Output of a DFT surrogate for materials that may not exist (not calculations)

ML-r²SCAN+U predicts that Fr3CsNi6O16 (P4bm) has a hole effective mass mh* of 10.7 m₀.
ML-r²SCAN+rVV10 predicts that a CuPd(110) coating on silicon carbide (110) (zinc blende structure) (remark: this method failed a lab check) has a work of separation of 3.21 J/m².
ML-DFT (r2SCAN) gives crystalline Pt on amorphous SiO2 (remark: a learned potential made the glass) an unrelaxed interfacial separation energy per unit area of 0.39 J/m².
ML-DFT (r2SCAN) predicts that a (100)-oriented surface of YBa7F17 (F-43m, No. 216) has a VBM depth below vacuum of 6.86 eV.
ML-HSE06 + spin-orbit coupling predicts that the interface of In0.25Ga0.75As0.3125P0.6875 with In0.3125Al0.25Ga0.4375P, coherently strained to (001)-oriented In0.5Ga0.5P (remark: this method failed a lab check) has an electron barrier from the first layer into the second layer of 0.07 eV.
ML-r²SCAN+rVV10 gives Sr3Zn2AgHg2Rh (Pnma) a G of 18.2 GPa.
ML-r²SCAN with HSE06's shift predicts that amorphous In17Ge22Se61 (at.%) (remark: a learned potential made the glass; this method failed a lab check) has a predicted Tauc optical gap of 1.41 eV.
ML-r²SCAN+rVV10 predicts that amorphous (Ta2O5)0.72(B2O3)0.28 (remark: a learned potential made the glass) has a formation energy E_f of -2.88 eV per atom.